Machine-learning estimates, not calculations

* P4/mbm Mo3B2(110) on P63mc BeO(11-20): ML-r²SCAN+rVV10 (remark: this method failed a lab check: work of separation) work of separation 1.47 J/m²
* Pd$_{7}$Se$_{4}$(010) on IrO$_{2}$(101): ML-r²SCAN+rVV10 work of separation 1.62 J/m²
* NdMg$_{2}$(111) on rhombohedral LaAlO$_{3}$(10$\bar{1}$4): ML-r²SCAN+rVV10 (remark: this method failed a lab check: work of separation) work of separation 1.72 J/m²
* P-3m1 ZrTe2(0001) on P63/mmc Mg(10-10): ML-r²SCAN+rVV10 work of separation 0.73 J/m²
* BeSe(100) on RbAu(100): ML-r²SCAN+rVV10 work of separation 0.96 J/m²
* MoP$_{2}$(111) on Ga(100): ML-r²SCAN+rVV10 work of separation 1.7 J/m²
* Ba$_{3}$TiS$_{5}$(001) on SrHfO$_{3}$(101): ML-r²SCAN+rVV10 work of separation 1.1 J/m²
* Fm-3m ScSe(100) on Pm-3m HoHg(100): ML-r²SCAN+rVV10 work of separation 1.53 J/m²
* AgAlO$_{2}$(10$\bar{1}$0) on AgScO$_{2}$(0001): ML-r²SCAN+rVV10 work of separation 0.86 J/m²
* Mo$_{3}$Si(100) on Ta$_{2}$Se$_{3}$(10$\bar{1}$): ML-r²SCAN+rVV10 work of separation 1.77 J/m²
* rhombohedral InSe(0001) on PtS(101): ML-r²SCAN+rVV10 work of separation 0.26 J/m²
* ZrTe$_{3}$(10$\bar{1}$) on LaRu$_{2}$(100): ML-r²SCAN+rVV10 work of separation 2.59 J/m²